Bi4Se3(0001) (R-3m)/InF3(0001) (R-3c)
functional: ML-r²SCAN+rVV10 with HSE06 band edges
remark: this method failed a lab check
Schottky barrier height for electrons: 0.97 eV

AuZn(110) (Pm-3m)/SrF2(110) (Fm-3m)
functional: ML-r²SCAN+rVV10 with HSE06 band edges
remark: this method failed a lab check
Schottky barrier height for electrons: 3.31 eV

TaRu(101) (P4/mmm)/C(100) (Fd-3m)
functional: ML-r²SCAN+rVV10 with HSE06 band edges
remark: this method failed a lab check
Schottky barrier height for electrons: 4.31 eV

Ni3Se2(10-11) (R32)/SrO(100) (Fm-3m)
functional: ML-r²SCAN+rVV10 with HSE06 band edges
remark: this method failed a lab check
Schottky barrier height for electrons: 2.92 eV

Pd(110) (Fm-3m)/GeTe(11-20) (R3m), coincidence cell 2
functional: ML-r²SCAN+rVV10 with HSE06 band edges
remark: this method failed a lab check
Schottky barrier height for electrons: 0.65 eV

P42/mnm Ti2N(210) on P21/c La2Si2O7(001)
functional: ML-r²SCAN+rVV10 with HSE06 band edges
remark: this method failed a lab check
Schottky barrier height for electrons: 2.24 eV

NdGa2(10-12) (P6/mmm)/K2HgO2(110) (I4/mmm)
functional: ML-r²SCAN+rVV10 with HSE06 band edges
remark: this method failed a lab check; 4f levels left out
Schottky barrier height for electrons: 0.41 eV

VN(100) (Fm-3m)/RbDyS2(0001) (R-3m)
functional: ML-r²SCAN+rVV10 with HSE06 band edges
remark: this method failed a lab check; 4f levels left out
Schottky barrier height for electrons: 2.90 eV

Cs(110) (Im-3m)/Tb2O2Te(103) (I4/mmm)
functional: ML-r²SCAN+rVV10 with HSE06 band edges
remark: this method failed a lab check; 4f levels left out
Schottky barrier height for electrons: 0.00 eV

HfRu(110) (Pm-3m)/PbS(100) (Fm-3m)
functional: ML-r²SCAN+rVV10 with HSE06 band edges
remark: this method failed a lab check
Schottky barrier height for electrons: -0.08 eV

ZrSi(001) (Cmcm)/PbTiO3(100) (P4mm)
functional: ML-r²SCAN+rVV10 with HSE06 band edges
remark: this method failed a lab check
Schottky barrier height for electrons: 0.33 eV

LaMg3(110) (Fm-3m)/RuSb2(010) (Pnnm)
functional: ML-r²SCAN+rVV10 with HSE06 band edges
remark: this method failed a lab check
Schottky barrier height for electrons: -0.09 eV

NiSi(111) (Pnma)/Pd3P2S8(0001) (P-3m1)
functional: ML-r²SCAN+rVV10 with HSE06 band edges
remark: this method failed a lab check
Schottky barrier height for electrons: 0.68 eV

CuAl(001) (C2/m)/CaP(10-10) (P-62m)
functional: ML-r²SCAN+rVV10 with HSE06 band edges
remark: this method failed a lab check
Schottky barrier height for electrons: 0.38 eV

Ir(111) (Fm-3m)/BAs(110) (F-43m)
functional: ML-r²SCAN+rVV10 with HSE06 band edges
remark: this method failed a lab check
Schottky barrier height for electrons: 1.25 eV

Ti(0001) (P63/mmc)/Bi2Se3(0001) (R-3m)
functional: ML-r²SCAN+rVV10 with HSE06 band edges
remark: this method failed a lab check
Schottky barrier height for electrons: -0.57 eV

CuAl(11-2) (C2/m)/BaMoO4(001) (I41/a), coincidence cell 3
functional: ML-r²SCAN+rVV10 with HSE06 band edges
remark: this method failed a lab check
Schottky barrier height for electrons: 0.64 eV

MoSi2(001) (I4/mmm)/K2Te(111) (Fm-3m)
functional: ML-r²SCAN+rVV10 with HSE06 band edges
remark: this method failed a lab check
Schottky barrier height for electrons: 1.62 eV

Pm-3m LuMg(111) on R-3m Bi2Te2Se(0001)
functional: ML-r²SCAN+rVV10 with HSE06 band edges
remark: this method failed a lab check
Schottky barrier height for electrons: -0.58 eV

I41/amd Sn(100) on R-3m Bi2Te2Se(0001)
functional: ML-r²SCAN+rVV10 with HSE06 band edges
remark: this method failed a lab check
Schottky barrier height for electrons: -0.78 eV

Pm-3m Sc3InN(100) on P-3m1 SrZn2As2(0001)
functional: ML-r²SCAN+rVV10 with HSE06 band edges
remark: this method failed a lab check
Schottky barrier height for electrons: 0.39 eV

TaS2(0001) (P63/mmc)/Ba2PCl(10-14) (R-3m)
functional: ML-r²SCAN+rVV10 with HSE06 band edges
remark: this method failed a lab check
Schottky barrier height for electrons: 1.38 eV

P4/mbm Nb3Si2(110) on P63mc CdSe(10-10)
functional: ML-r²SCAN+rVV10 with HSE06 band edges
remark: this method failed a lab check
Schottky barrier height for electrons: -0.11 eV

Pnma HfSi(210) on Pmc21 AlGaN2(010) [wurtzite (10-10)]
functional: ML-r²SCAN+rVV10 with HSE06 band edges
remark: this method failed a lab check
Schottky barrier height for electrons: 1.85 eV